{"compound": "GaH3O6W", "space_group": "P63", "method": "ML-r2SCAN+rVV10", "distance to the next conduction band [eV]": 0.0}
{"compound": "O9Ru2Sr4", "space_group": "P321", "method": "ML-r2SCAN meta-GGA", "distance to the next conduction band [eV]": 0.0}